Estimates from a network trained on simulations for real and hypothetical materials.

We ran ML-r2SCAN+rVV10 on KAgHgTe2 (space group Pnma) and found that its energy of formation is -0.50 eV per atom.